Estimates for ideal, clean interfaces

| Formula | Functional | Remark | Interfacial work of separation [J/m²] |
|---|---|---|---|
| hexagonal Hf(0001)/hexagonal Pd₂Si(112̄1) stack | estimated r²SCAN+rVV10 | - | 3.96 |
| NaTl-type LiGa(111)/hexagonal GaS(0001) stack | estimated r²SCAN+rVV10 | this method failed a lab check: work of separation | 0.43 |
| L10 MnPt(110)/orthorhombic NaAlF₄(010) stack | estimated r²SCAN+rVV10 | this method failed a lab check: work of separation | 0.4 |
| Pt(001)–Ta-terminated TaN(0001) (tungsten carbide type) interface | estimated r²SCAN+rVV10 | this method has passed no lab check, and failed one on pairs that react | 6.88 |
| cubic PbS(100)/orthorhombic Sr₃As₄(110) stack | estimated r²SCAN+rVV10 | - | 0.72 |
| tetragonal MoSi₂(101)/C15 YNi₂(111) stack | estimated r²SCAN+rVV10 | - | 3.63 |
| cubic V₃Si(100)/tetragonal Rb₂CaH₄(001) stack | estimated r²SCAN+rVV10 | this method failed a lab check: work of separation | 1.14 |
| tetragonal Mo₃B₂(100)/tetragonal Ba₂PbO₄(112) stack | estimated r²SCAN+rVV10 | this method failed a lab check: work of separation | 3.32 |
| rutile RuO₂(110)/cubic NaF(100) stack | estimated r²SCAN+rVV10 | this method failed a lab check: work of separation | 0.67 |
| tetragonal Hf₃Si₂(111)/cubic MgPd(100) stack | estimated r²SCAN+rVV10 | - | 3.71 |
| body-centered tetragonal In(001)/NaTl-type LiGa(110) stack | estimated r²SCAN+rVV10 | - | 1.17 |
| hexagonal AuSn(101̄1)/cubic YPd₃(100) stack | estimated r²SCAN+rVV10 | - | 2.79 |